| compound | space group | system | functional | workfunction [eV] |
|---|---|---|---|---|
| La2ZnNi3RhAu7 | R3m | (11-26) surface | ML-r²SCAN | 4.12 |
| Hf2Fe3P (11-20) | #194 | - | ML-r²SCAN | 3.99 |
| Fe5Pd (010) | #65 | - | ML-r²SCAN | 4.54 |
| Ba2Ge2C3 (31-2) | #12 | - | ML-r²SCAN | 2.63 |